# A fitted model's guesses

crystal; space group; case; functional; remark; result
Ag₂CdIn; Pmm2; -; ML-DFT (r2SCAN); -; K_0 76 GPa
Pa₂Sn₆Mo₃Pt₂(031) slab; Immm; -; ML-DFT (r2SCAN); -; electron work function 4.17 eV
Pb₁₅SbSe₁₆; Im3̄m; -; ML-r²SCAN+rVV10; -; plasma frequency ω_p 1.71 eV
Fe4CrSbO6; C2; -; ML-r²SCAN+U; -; modulus of rigidity (G) 43.0 GPa
ordered Cs₀.₅Na₀.₅BeReO₅; P4/nmm; -; ML-DFT (PBEsol); -; K_0 28.8 GPa
a-Ta₂O₅ on top of InP; -; -; ML-r²SCAN with hybrid band edges; "a learned potential made the glass; this method failed a lab check"; conduction band offset (Ta₂O₅ relative to InP) 1.84 eV
FrBF4; Pnma; interstitial F; ML-DD-RSH-CAM; further charges may be stable; (+/0) thermodynamic transition level above the valence band edge 2.66 eV
Zn0.5Cd0.5S/GaAs on GaAs(001); -; -; ML-HSE06+SOC; this method failed a lab check; conduction band step from Zn₀.₅Cd₀.₅S to GaAs 0.23 eV
YB₂ contact on diamond(110); -; -; ML-DFT (r2SCAN); -; interfacial energy σ 4.01 J/m2
amorphous 61.8SrO·10.9B₂O₃·10.3La₂O₃·17BaO; -; -; ML-r²SCAN+rVV10; a learned potential made the glass; modulus of elasticity 51.5 GPa
Sc₃Ga₅O₁₂; Ia3̄d; Zr-on-Sc substitution (Zr(Sc)); ML-r²SCAN with HSE06 band edges; further charges may be stable; (+/0) thermodynamic transition level above the valence band edge 4.70 eV
ordered Ga₀.₈₇₅Al₀.₁₂₅As; F4̄3m; Te-on-As substitution (Te(As)), in the growth that favours it most; ML-r²SCAN with HSE06 band edges; further charges may be stable; midgap formation energy 0.42 eV
Ba2IrIn8; P4/mmm; -; ML-DFT (r2SCAN); -; plasma frequency ω_p 3.97 eV
ordered ScSe₀.₅S₀.₅; R3̄m; -; ML-r²SCAN+rVV10; -; K_0 99 GPa
Co₇₂Zr₂₈ amorphous alloy; -; -; ML-DFT (r2SCAN); a learned potential made the glass; mass density 8.10 g/cm3
a-Si₀.₇₅Mg₀.₂₅O₀.₈₉₃N₀.₅₇₁; -; -; ML-r²SCAN+rVV10; a learned potential made the glass; formation energy per atom (E_form) -2.18 eV atom⁻¹